Throughout this document, values are a machine-learned model's estimates of what the named functional would produce, not calculations or measurements. Some random noise has been added.

As for the Bi(0001)/ZrO2(001) (baddeleyite structure) junction incorporating 7.5e14 F atoms per square centimetre (remark: this method failed a lab check: a work of adhesion's change between two substrates), the relaxed work of separation with surrogate r2SCAN+rVV10 comes out at about 1.2 J/m².
For TaSi2(10-11) (C40 structure) covered first with 2.0 atoms of B per square nanometre and then with Sb(0001) (remark: this method has passed no lab check, and failed one on pairs that react), the relaxed interfacial work of separation expected from surrogate r2SCAN+rVV10 is about 1.1 J/m².
Based on surrogate r2SCAN+rVV10, the impurity-modified work of separation for TiN(001) on HfC(001) (rock salt structure) with 0.60 ML of N between them (remark: this method has passed no lab check, and failed one on pairs that react) is estimated at 1.2 J/m².
Going by surrogate r2SCAN, the work of separation (relaxed, with the impurity staying on whichever surface gives the lower energy) for the interface between TiN(001) and TaN(10-10) (tungsten carbide structure) containing 9.5 atoms of B per square nanometre (remark: not checked against measurements) should be 1.46 J/m².
What does surrogate r2SCAN+rVV10 give for the relaxed separation work (lower of the values for leaving the impurity on the film or on the substrate) of Hf-terminated SrHfO3(101) (orthorhombic perovskite structure) coated with Au(001), with 0.25 ML of F at the boundary (remark: this method failed a lab check: a work of adhesion's change between two substrates)? 0.99 J/m².
Our surrogate r2SCAN estimate of the relaxed work of separation for CuAu(101) in contact with SnO2(101) (rutile structure) across an interface containing an amount of C equivalent to 0.45 ML (remark: not checked against measurements) is 0.32 J/m².
Within surrogate r2SCAN+rVV10, the relaxed film-substrate work of separation for the interface between Mg(0001) and W-terminated WC(0001) (tungsten carbide structure) containing 6.1 atoms of F per square nanometre (remark: this method has passed no lab check, and failed one on pairs that react) comes to 2.27 J/m².
The entry for the Cu(001)/Ta-terminated TaB2(0001) (aluminium diboride structure) interface after the addition of F at an areal density of 9.1 nm^-2 (remark: this method has passed no lab check, and failed one on pairs that react) records the surrogate r2SCAN+rVV10 interfacial work of separation (both surfaces relaxed, impurity retained by the one that binds it more strongly) as about 1.5 J/m².
[surrogate r2SCAN+rVV10] The relaxed separation work (lower of the values for leaving the impurity on the film or on the substrate) for Al(111) on TaB(101) (CrB structure) with a sheet density of 5.9e14 N atoms per cm² trapped beneath the film (remark: this method has passed no lab check, and failed one on pairs that react) is about 2.7 J/m².
Surrogate r2SCAN relaxed film-substrate work of separation for Fe(110) on MoB(112) (α-MoB structure) with 6.1 atoms of N per square nanometre trapped beneath the film (remark: not checked against measurements): 3.2 J/m².
Using surrogate r2SCAN, we find that the relaxed separation work for an overlayer of NiAl(110) on Ta-terminated Ta2B(001) (CuAl2 structure) with Zr at 3.7 atoms per nm² at the buried interface (remark: not checked against measurements) is about 1.8 J/m².
In the surrogate r2SCAN description of Co(0001) on Li3PO4(110) (lithiophosphate structure) with 1.4e15 atoms/cm² of H where the two meet (remark: not checked against measurements), the relaxed film-substrate work of separation is 0.4 J/m².
